{"compound": "Al2O3", "space_group": "C2/m", "system": "Na on Al's site", "method": "ML-hybrid DFT (HSE06)", "remark": "further charges may be stable", "transition level above valence band (+1/0) [eV]": 0.4}